Estimates for ideal, clean interfaces

Pm-3m MgAg(110) on P42/mnm MgF2(110) by ML-predicted r²SCAN+rVV10 (remark: this method failed a lab check: work of separation) -> work of separation 0.64 J m-2
tetragonal Co2B (110) deposited on α-Co2Si (001) by ML-predicted r²SCAN+rVV10 -> work of separation 4.87 J m-2
tetragonal Hf2Si (001) deposited on rhombohedral Th3N4 (0001) by ML-predicted r²SCAN+rVV10 (remark: this method failed a lab check: work of separation) -> work of separation 2.94 J m-2
face-centered cubic Pt (100) deposited on orthorhombic AlO2H (100) by ML-predicted r²SCAN+rVV10 (remark: this method failed a lab check: work of separation) -> work of separation 0.53 J m-2
RuAl(110) on Nb2O5(110) (B-type pentoxide structure) by ML-predicted r²SCAN+rVV10 (remark: this method failed a lab check: a work of adhesion's change between two substrates) -> work of separation 1.33 J m-2
Pmmn Cu3Sn(100) on P-62m Pd2Si(0001) by ML-predicted r²SCAN+rVV10 -> work of separation 2.6 J m-2
cubic CdTe (110) deposited on sulvanite-type Cu3TaTe4 (110) by ML-predicted r²SCAN+rVV10 -> work of separation 0.43 J m-2
cubic YP (100) deposited on tetragonal Bi2O2Te (112) by ML-predicted r²SCAN+rVV10 (remark: this method failed a lab check: work of separation) -> work of separation 0.72 J m-2